Machine-learning estimates for possibly hypothetical materials (not calculations).

Crystal & Space group & System & Theory & Remark & Result \\
\hline
Cu$_{2}$V$_{2}$Te$_{3}$ & P6$_{3}$/mmc & (20$\bar{2}$1) surface & ML-PBEsol & - & surface energy 0.54 J/m² \\
RbLiBaCl4 & P21/m & - & ML-G0W0 with spin-orbit coupling & - & predicted band gap 8.07 eV \\
Hg$_{2}$O & Pn$\bar{3}$m & interstitial Hg diffusion, ion charge: 1, path: the easiest & ML-r2SCAN on a learned potential's paths & - & migration barrier 0.18 eV \\
Ag (110) grown on GdNbO$_{4}$ (110) & - & - & ML-r2SCAN+rVV10 & this method failed a lab check & work of separation 0.81 J/m² \\
SrCa$_{2}$O$_{3}$ & Immm & - & ML-r2SCANh & - & electronic permittivity 3.38 \\
ZnSnAs2 & I-42d & Al on Sn's site & ML-HSE06 & further charges may be stable & transition level above valence band (0/-1) 0.02 eV \\
Ba2SbAsIr2F2 & P4/nmm & - & ML-r2SCAN & - & formation energy -2.04 eV per atom \\
Ag$_{2}$CdSnSe$_{4}$ & I$\bar{4}$ & vacancy on the Sn sublattice & ML-r2SCAN+rVV10 with HSE06 band edges & further charges may be stable & transition level above valence band (+1/0) 0.51 eV \\
Li$_{5}$ReO$_{6}$ & C2/m & Mo substituting for Re, defect formation energy minimized over growth conditions & ML-r2SCAN with HSE06 band edges & further charges may be stable & formation energy with Fermi level in mid gap 0.19 eV \\
Ba$_{2}$Mn$_{7}$Ni$_{7}$O$_{24}$ & Cmmm & neutral vacancy on the Ba sublattice, at the Ba-rich extreme & ML-r2SCAN+U & - & formation energy 8.91 eV \\
CNAS (Ca$_{3}$Al$_{3}$NbSi$_{2}$O$_{14}$) & - & vanadium substituting for Nb & ML-DD-RSH-CAM & further charges may be stable & transition level above valence band (0/-1) 3.90 eV \\
Y$_{3}$Ag$_{3}$TeSe$_{3}$S$_{2}$ & P2$_{1}$ & - & ML-r2SCAN and r2SCAN+rVV10 & - & electronic permittivity 8.1 \\